## non-crystalline Ba0.64Zr0.36O1.36
ML-r2SCAN+rVV10 results
remark: a learned potential made the glass
Young's modulus E: 54 GPa

## non-crystalline In0.63Sn0.25Hf0.06Sc0.06O1.655
ML-r2SCAN+rVV10 results
remark: a learned potential made the glass
Young's modulus E: 116 GPa

## amorphous Zn58Hf42 oxide
ML-r2SCAN+rVV10 results
remark: a learned potential made the glass
Young's modulus E: 113 GPa

## non-crystalline Si0.64Al0.29B0.07O1.82
ML-r2SCAN+rVV10 results
remark: a learned potential made the glass
Young's modulus E: 72 GPa

## non-crystalline Zr0.43Si0.39P0.18O2.09
ML-r2SCAN+rVV10 results
remark: a learned potential made the glass
Young's modulus E: 77 GPa

## amorphous Ti57Zr43 oxide
ML-r2SCAN+rVV10 results
remark: a learned potential made the glass
Young's modulus E: 131 GPa

## non-crystalline Hf0.74Mg0.26O1.74
ML-r2SCAN+rVV10 results
remark: a learned potential made the glass
Young's modulus E: 147 GPa

## amorphous Te80Ba20 oxide
ML-r2SCAN+rVV10 results
remark: a learned potential made the glass
Young's modulus E: 36.7 GPa

## amorphous Ir41Hf26Ti22Al11 oxide
ML-r2SCAN+rVV10 results
remark: a learned potential made the glass
Young's modulus E: 112 GPa

## a-Cr8Hf15Pt68W9
ML-r2SCAN meta-GGA results
remark: a learned potential made the glass; the modulus is about 15% above a fully relaxed glass's
Young's modulus E: 134 GPa

## non-crystalline Ge51Se18W31
ML-r2SCAN+rVV10 results
remark: a learned potential made the glass
Young's modulus E: 87 GPa

## non-crystalline Hf0.62Si0.24La0.14O1.93
ML-r2SCAN+rVV10 results
remark: a learned potential made the glass
Young's modulus E: 113 GPa